{"formula": "LaBiPdO₆", "sg": "P312", "case": "neutral oxygen monovacancy, O-rich", "xc": "ML-r2SCAN+rVV10", "formation energy [eV]": 1.79}
{"formula": "Ba₁₁Cd₈Bi₁₄", "sg": "Pnma", "case": "neutral cadmium monovacancy, Cd-rich", "xc": "ML-DFT (r2SCAN)", "formation energy [eV]": 0.79}
{"formula": "MgZrGe3O9", "sg": "P-1", "case": "neutral O vacancy, O-rich", "xc": "ML-DFT (r2SCAN)", "formation energy [eV]": 4.45}
{"formula": "Ti₂VTe₄", "sg": "Cm", "case": "neutral tellurium monovacancy, Te-rich", "xc": "ML-r2SCAN+rVV10", "formation energy [eV]": 3.30}
{"formula": "PuTiO₄", "sg": "I4₁/a", "case": "neutral titanium monovacancy, Ti-rich", "xc": "ML-DFT (r2SCAN)", "formation energy [eV]": 13.03}
{"formula": "Sr₃Al₃N₅", "sg": "P1̄", "case": "neutral nitrogen monovacancy, N-rich", "xc": "ML-DFT (r2SCAN)", "formation energy [eV]": 4.32}
{"formula": "Cd₃Ga₂S₆", "sg": "Fdd2", "case": "neutral sulfur monovacancy, S-rich", "xc": "ML-DFT (r2SCAN)", "formation energy [eV]": 2.40}
{"formula": "Ga₂RuO₅", "sg": "C2/m", "case": "neutral oxygen monovacancy, O-rich", "xc": "ML-DFT (r2SCAN)", "formation energy [eV]": 3.45}
{"formula": "La4Cu6InS10", "sg": "P-1", "case": "neutral In vacancy, In-rich", "xc": "ML-DFT (r2SCAN)", "formation energy [eV]": 1.29}
{"formula": "YRhBi₂", "sg": "I4/mmm", "case": "neutral yttrium monovacancy, Y-rich", "xc": "ML-DFT (r2SCAN)", "formation energy [eV]": 2.86}
{"formula": "Cr₂SnSe₅", "sg": "Fddd", "case": "neutral tin monovacancy, Sn-rich", "xc": "ML-r2SCAN+rVV10", "formation energy [eV]": 2.55}
{"formula": "Al₅AgH₂C₅S₁₂", "sg": "Pmma", "case": "neutral sulfur monovacancy, S-rich", "xc": "ML-r2SCAN+rVV10", "formation energy [eV]": 2.05}